Approximate values: calculated results with some random noise added.

Our approximate hybrid DFT (HSE06) estimate of the pairing energy (isolated defects minus complex) for neutral pair from neutral constituents for Mg on Si's site next to vanadium (V, which isn't a vacancy) on Si's site in 4H-SiC (P63mc) is 1.4 eV.
[approximate r2SCAN+rVV10 with HSE06 band edges] The barrier height for holes going from Cu<sub>2</sub>WS<sub>4</sub> to GeBi<sub>2</sub>Te<sub>4</sub> for GeBi2Te4 on Cu2WS4 (remark: this method failed a lab check: barrier for holes) is -0.96 eV.
For N in Ti at 800 K, the grain-boundary segregation free energy ΔG<sub>seg</sub> expected from approximate DFT (r2SCAN) is 0.06 eV.
Here the work of separation for the RuO<sub>2</sub> (100) [P4<sub>2</sub>/mnm]/AlP (110) [F-43m] interface (remark: this method failed a lab check: work of separation) is given by approximate r2SCAN+rVV10 as 2.3 J/m2.
The approximate DFT (r2SCAN) data give the lowest total energy found for defects 5.28 Å apart minus that of the nearest pair in the -1 charge state for the tantalum–vacancy complex (Ta<sub>W</sub>–V<sub>Se</sub>) in 2H-WSe<sub>2</sub> as 0.12 eV.
For a system consisting of the In-doped a-Ti<sub>0.50</sub>Si<sub>0.50</sub>/Si contact (sample 3, dopant on Si site 1 in the film, coordination 4 Ti + 3 Si), the approximate HSE06 with spin–orbit coupling ΔSBH for electrons is 0.19 eV.
Question: For iridium containing dissolved silver at 850 kelvin, what is the grain-boundary segregation free energy ΔG<sub>seg</sub> in approximate DFT (r2SCAN)? Answer: about -0.81 eV.
The approximate DFT (r2SCAN) energy barrier for three-dimensional migration for interstitial palladium diffusion in BN (F-43m, zinc-blende, q=+2, unpaired electrons: 2) (remark: If the spin changes on the way, to 0 unpaired electrons, the barrier in r2SCAN could be as low as 2.29 eV; In HSE06 the form with 0 unpaired electrons is 0.10 eV lower, and its own barrier is 2.36 eV) is about 2.48 eV.
For the B-on-Ge defect in atomic layer 3 (site 3, next to 2 Ge and 2 Si atoms) of the Si<sub>0.5</sub>Ge<sub>0.5</sub>/amorphous Ti<sub>0.62</sub>(Si,Ge)0.38 junction, sample 1, the ΔSBH for electrons at the approximate HSE06 (Ansatz, unrelaxed, k points: 2) level of theory is about 0.37 eV.
The approximate DFT (r2SCAN) number for the unrelaxed W<sub>sep</sub> of largely disordered La<sub>3</sub>Hf on an a-Al<sub>2</sub>O<sub>3</sub> substrate, interfacial oxygen 4.5 nm⁻² (remark: a learned potential made the glass) is about 2.97 J/m2.
System: the gallium–tungsten complex (Ga<sub>In</sub>–W<sub>In</sub>) in bixbyite In<sub>2</sub>O<sub>3</sub>; functional: approximate hybrid DFT (HSE06); pairing energy (isolated defects minus complex) for neutral pair from neutral constituents: 0.7 eV.
Modelling the zinc–zinc complex (Zn<sub>Ga</sub>–Zn<sub>Ga</sub>) in β-Ga<sub>2</sub>O<sub>3</sub> with approximate hybrid DFT (HSE06), one finds that the pairing energy (isolated defects minus complex) for neutral pair from neutral constituents is 0.77 eV.
Using approximate DFT (r2SCAN), we find that the metastable (−/2−) thermodynamic transition level above the valence band edge for the beryllium–germanium complex (Be<sub>Al</sub>–Ge<sub>Al</sub>) in 2H-AlN is 3.9 eV.
The approximate DFT (r2SCAN) functional places the segregation energy E<sub>seg</sub> from the GaAs interior for the C-for-As or C-for-P substitution at the heterointerface of In<sub>0.5</sub>Ga<sub>0.5</sub>P on (001)-oriented GaAs (at a coverage of 0.78 × 10¹⁴ atoms cm⁻²) at 0.03 eV.
As for Mg on Ga's site next to O on N's site in wurtzite GaN (P63mc), the lowest total energy found for defects 3.74 Å apart minus that of the nearest pair in the 0 charge state with approximate DFT (r2SCAN) comes out at 0.68 eV.
